Machine-learning estimates, not calculations

I4/mmm MoSi2(101) on P4/nmm LiOH(001); surrogate r²SCAN+rVV10 (remark: this method failed a lab check: work of separation); work of separation 0.3 J/m²
orthorhombic Ti3B4(001)/rhombohedral AlF3(11-20) interface; surrogate r²SCAN+rVV10 (remark: this method failed a lab check: work of separation); work of separation 1.1 J/m²
body-centered cubic Mo(100)/α-W(110) interface; surrogate r²SCAN+rVV10; work of separation 5.7 J/m²
cubic TiW(100) [bcc (100)]/trigonal IrGe4(0001) interface; surrogate r²SCAN+rVV10; work of separation 4.2 J/m²
hexagonal WN(0001)/orthorhombic ScSi(111) interface; surrogate r²SCAN+rVV10; work of separation 4.5 J/m²
B2 LiTl(100)/tetragonal Bi2OS2(001) interface; surrogate r²SCAN+rVV10 (remark: this method failed a lab check: work of separation); work of separation 0.8 J/m²
rhombohedral KNdS2(10-14)/cubic BaF2(110) interface; surrogate r²SCAN+rVV10; work of separation 0.6 J/m²
CuZn(110) coating on CrB-type VB(101); surrogate r²SCAN+rVV10 (remark: this method has passed no lab check, and failed one on pairs that react); work of separation 3.2 J/m²
Pnma Sb2S3(100) on I41/a SrZnF4(001); surrogate r²SCAN+rVV10; work of separation 0.3 J/m²
rhombohedral ScCl3(0001)/monoclinic CaGa4O7(100) interface; surrogate r²SCAN+rVV10; work of separation 0.2 J/m²
P63/mcm Ti5Si3(10-11) on Pnma SnS(100); surrogate r²SCAN+rVV10 (remark: this method failed a lab check: work of separation); work of separation 2.2 J/m²
Fm-3m Ag(111) on I222 Ag2BaSnS4(001); surrogate r²SCAN+rVV10 (remark: this method failed a lab check: work of separation); work of separation 0.7 J/m²
cubic NbC(100)/rhombohedral NaRhO2(0001) interface; surrogate r²SCAN+rVV10 (remark: this method failed a lab check: work of separation); work of separation 0.7 J/m²
Re(0001) coating on C-ended antiperovskite-type Ti3AlC(111); surrogate r²SCAN+rVV10 (remark: this method has passed no lab check, and failed one on pairs that react); work of separation 5.6 J/m²
P-4m2 AlInP2(001) [zincblende (100)] on Pm-3m BaSnO3(100); surrogate r²SCAN+rVV10; work of separation 1.4 J/m²
tetragonal Co2B(101)/α-Ta(100) interface; surrogate r²SCAN+rVV10; work of separation 5.2 J/m²